Estimates, from a fitted model

# ML-estimated static dielectric constant; ML-estimated atomic volume [Å^3]; ML-estimated bulk modulus B [GPa]; ML-estimated shear modulus [GPa]; ML-estimated heat conductivity [W/(m K)]
Hf₀.₂₅Zr₀.₁₇₅Ti₀.₂₅Si₀.₀₇₅Sn₀.₂₅O₂ (No. 60) = 24.8 11.38 180 80 3.02
RhB2BrO4 = 5.4 12.81 64 43 7.3
Sr₄PrN₃O₁₀ = 10.8 14.98 61 27 1.12
Ba3GeO5 = 18.3 17.22 75 37 1.55
NaTe2BiO6 = 19.5 15.95 42 22 0.97
La₄PrReO₁₁ = 22.5 14.89 120 55 1.54
KNb₃I₁₆ = 8.8 39.8 11 6.3 0.53
Mn₂Ti₆SbTe₆N₇ = 27.3 18.21 59 32 3.71
K₆Li₂PtO₆ = 8.7 16.57 47 21 1.40
strontium zinc tantalate (No. 164) = 33.1 12.88 150 65 2.36
BaCsEuSi₃O₉ = 9.0 15.87 69 35 2.48
TbTiVO₆ = 18.4 12.49 130 55 3.15
ZnSn₀.₃Ti₀.₇O₃ = 32.4 10.62 170 74 2.31
GdCl₃O₉ = 6.4 14.57 34 15 2.00
Mg₀.₉₉V₀.₀₁SiN₂ = 9.3 10.62 190 110 21.5
Sr₃O₄ = 12.5 16.31 90 43 2.79
Ca₂CoGe₂O₇ = 12.4 13.48 90 26 2.35
GdSiO₃ (No. 62) = 12.7 12.33 140 66 3.80
YYbO₃ = 18.8 13.86 150 73 4.39
BaNb4S11 = 33.2 21.4 51 27 1.15
HoH₂BrO₂ = 11.1 12.79 59 30 1.65
Sr3Li4Si2N6 = 20.3 12.32 90 61 3.24
Zn₂C = 17.0 11.80 140 90 13.6
MgCrFe₀.₉₈N₀.₀₂O₄ (No. 227) = 12.2 10.50 170 72 7.8